Estimates, from a fitted model

The reference value for the ML-estimated unit-cell parameter a of P4/mmm NiBSbRh2 is 3.576 angstroms.